Approximate values from a learned model for real and hypothetical materials (not simulated directly).

| compound | symmetry | functional | product of bulk resistivity and mean free path (ρ0λ) along the optimal axis [×10⁻¹⁶ Ω m²] |
|---|---|---|---|
| Sc2PtAs | Amm2 | ML-r²SCAN | 12.5 |
| ordered In0.375Ga0.625 | P4/mmm | ML-r²SCAN | 6.9 |
| GeAu2Co9 | R-3m | ML-r²SCAN | 9.6 |
| Ti6Sn5PdRu | P4/nmm | ML-r²SCAN | 14.1 |